crystal	functional	interface dipole barrier [eV]
Fm-3m NaF(100) on F-43m BAs(111)B, fit 2	ML-r²SCAN+rVV10	-0.43